Approximate values from a learned model for possibly hypothetical materials

Compound & Symmetry & Method & Result \\
\hline
Fe6ZnGa & P4/mmm & ML-r²SCAN & plasma energy ħω_p 5.3 eV \\
intermetallic Sr3Mg2In3 & Cmcm & ML-r²SCAN & plasma energy ħω_p 2.7 eV \\
intermetallic Y2NiAlPd2 & P-6m2 & ML-r2SCAN, from the Fermi surface & average unscreened plasma frequency 4.6 eV \\
magnesium gold antimonide Mg2Au3Sb & R-3m & ML-r²SCAN & plasma energy ħω_p 5.4 eV \\
intermetallic CuTi3Zn4 & P4/mmm & ML-r²SCAN & plasma energy ħω_p 3.5 eV \\
yttrium platinum germanide YPt3Ge & I4mm & ML-r²SCAN & plasma energy ħω_p 4.1 eV \\
intermetallic NbAl2Rh3W2 & R-3m & ML-r²SCAN & plasma energy ħω_p 3.9 eV \\
intermetallic La8Sc4Co3Sn6 & I4 & ML-r²SCAN & plasma energy ħω_p 1.3 eV \\
lithium titanium nitride Li9Ti20N30 & C2 & ML-r²SCAN & plasma energy ħω_p 1.6 eV \\
strontium cadmium ruthenium oxide Sr2CdRuO6 & C2/m & ML-r²SCAN & plasma energy ħω_p 1.1 eV \\
magnesium rhodium arsenide MgRh4As2 & R-3m & ML-r²SCAN & plasma energy ħω_p 4.5 eV \\
intermetallic NiZn2Al & P4/mmm & ML-r²SCAN & plasma energy ħω_p 7.1 eV \\
Mg6In2Sn & P42/mnm & ML-r2SCAN, from the Fermi surface & average unscreened plasma frequency 6.1 eV \\
intermetallic Mn2ZnIn3Au5 & P-1 & ML-r²SCAN & plasma energy ħω_p 4.9 eV \\
calcium aluminum germanide Ca4Al3Ge & Pmm2 & ML-r²SCAN & plasma energy ħω_p 2.8 eV \\
intermetallic Zr2RhGa8 & Imma & ML-r²SCAN & plasma energy ħω_p 3.9 eV \\
LaGe8Sb4Rh & Cmmm & ML-r²SCAN & plasma energy ħω_p 2.7 eV \\
lanthanum iron boride LaFe4B2 & P4_2/mnm & ML-r²SCAN & plasma energy ħω_p 3.0 eV \\
intermetallic Th14Mn7CuIr15 & Cmm2 & ML-r²SCAN & plasma energy ħω_p 1.8 eV \\
Ga2Si2IrAu & P-6m2 & ML-r2SCAN, from the Fermi surface & average unscreened plasma frequency 5.9 eV \\
ZrNb6Fe2Ag9Au2 & Pmn2_1 & ML-r²SCAN & plasma energy ħω_p 2.8 eV \\
intermetallic Y5Ir4Cu & P4/mmm & ML-r²SCAN & plasma energy ħω_p 3.9 eV \\
intermetallic LaY4Mg7Zn & P-3m1 & ML-r²SCAN & plasma energy ħω_p 2.5 eV \\
intermetallic Fe2Cu2PdPt5 & R-3 & ML-r2SCAN, from the Fermi surface & average unscreened plasma frequency 4.4 eV \\
MgPd5 & Cmmm & ML-r²SCAN & plasma energy ħω_p 4.9 eV \\
intermetallic Nb3Zn24CoPt4 & C2/c & ML-r²SCAN & plasma energy ħω_p 2.6 eV \\
intermetallic Mg8PdZn2 & C2/m & ML-r²SCAN & plasma energy ħω_p 6.1 eV \\
intermetallic CaLa6Sc & Cmmm & ML-r²SCAN & plasma energy ħω_p 2.2 eV \\
RbAg2Ge12Ir3Au3 & P6/mmm & ML-r²SCAN & plasma energy ħω_p 3.3 eV \\
titanium silver rhodium selenide Ti3AgRh3Se2 & P-62m & ML-r²SCAN & plasma energy ħω_p 2.2 eV \\
PrGa18Co4Ni2Sn2 & P-62m & ML-r²SCAN & plasma energy ħω_p 3.5 eV \\
Ca4Al7Ga7Pt2 & P-6m2 & ML-r²SCAN & plasma energy ħω_p 3.9 eV \\